Throughout this document, values are a machine-learned model's estimates of what the named functional would produce, not calculations or measurements. Some random noise has been added.

The ML-estimated r²SCAN+rVV10 result for the relaxed separation energy per unit area of tetragonal zirconia-structured ZrO2(001) coated with Pd(111), with 7.7 atoms/nm² of B at the boundary (remark: this method failed a lab check: a work of adhesion's change between two substrates) is about 1.9 J/m².
For the Li(110)/Mo2C(111) junction incorporating S at a coverage of 1.08 ML (remark: not checked against measurements), the relaxed work of separation (impurity left on the energetically preferred surface) expected from ML-estimated r2SCAN is about 1.1 J/m².
Within the ML-estimated r²SCAN+rVV10 approximation, the separation energy per unit area (after relaxation, impurity kept on the side that minimizes the energy) for the interface between Ir(001) and IrO2(110) containing B at 11.3 atoms per nm² (remark: this method has passed no lab check, and failed one on pairs that react) takes the value 3.31 J/m².
Applied to Cu(111) on Ta-terminated tungsten carbide-structured TaN(0001) with C impurities at 1.3e15 cm⁻² trapped beneath the film (remark: this method has passed no lab check, and failed one on pairs that react), ML-estimated r²SCAN+rVV10 gives the separation energy per unit area (after relaxation, impurity kept on the side that minimizes the energy) as 3.0 J/m².
If you need the relaxed adhesion energy (work per area to split the interface, minimized over which surface keeps the impurity) for a layer of Au(111) on a substrate of Ti-terminated PbTiO3(100) with 3.1 Si atoms per square nanometre sandwiched between them (remark: not checked against measurements), ML-estimated r2SCAN gives 0.9 J/m².
Using ML-estimated r²SCAN+rVV10, we find that the film-substrate work of separation (including relaxation, with the impurity remaining on the surface where it is more stable) for the In(101)/Ta2O5(111) junction incorporating a sheet density of 1.4e15 Cl atoms per cm² (remark: this method failed a lab check: a work of adhesion's change between two substrates) is 0.38 J/m².
For TiC(001) covered first with an amount of C equivalent to 2/3 ML and then with CoAl(110) (remark: this method has passed no lab check, and failed one on pairs that react), we find the ML-estimated r²SCAN+rVV10 relaxed work of separation (cost per unit area of detaching the film, with the impurity on the more favourable face) to be about 2.6 J/m².
